Machine-learning estimates, not calculations

Crystal; Theory; Remark; Work of separation [J/m²]
MnTiO3(0001) (R-3) with an In(101) (I4/mmm) overlayer; surrogate r²SCAN+rVV10; this method failed a lab check: work of separation; 0.88
Pm-3m TiRu(111) on Fm-3m TiC(100); surrogate r²SCAN+rVV10; -; 3.41
P63/mmc Ti3SiC2(0001) on Pnma ZrPtGe(001); surrogate r²SCAN+rVV10; -; 4.44
P42/mnm RuO2(100) on Pnma MgB4(101); surrogate r²SCAN+rVV10; this method failed a lab check: work of separation; 2.76
AlSb(111)B (F-43m) with a Ni3N(0001) (P6_322) overlayer; surrogate r²SCAN+rVV10; this method failed a lab check: work of separation; 2.89
Mg2PN3(100) (Cmc2_1) with a TaSb2(10-1) (C2/m) overlayer; surrogate r²SCAN+rVV10; this method failed a lab check: work of separation; 0.57
CuAu(101) (P4/mmm) with a TiW(100) (Fd-3m) [bcc (100)] overlayer; surrogate r²SCAN+rVV10; -; 3.46
Ta-terminated aluminium diboride-type TaB2(0001) covered by RuAl(110); surrogate r²SCAN+rVV10; this method has passed no lab check, and failed one on pairs that react; 5.27
InSb(111)A (F-43m) with a Be(10-11) (P6_3/mmc) overlayer; surrogate r²SCAN+rVV10; this method failed a lab check: work of separation; 1.23
cuprite-type Cu2O(111) covered by Rh(111); surrogate r²SCAN+rVV10; this method failed a lab check: a work of adhesion's change between two substrates; 2.31
Sr3SnO(110) (Pm-3m) with a CuAl(11-2) (C2/m) overlayer; surrogate r²SCAN+rVV10; -; 1.29
Ru2B3(10-10) (P6_3/mmc) with a FeRh(110) (Pm-3m) overlayer; surrogate r²SCAN+rVV10; -; 4.59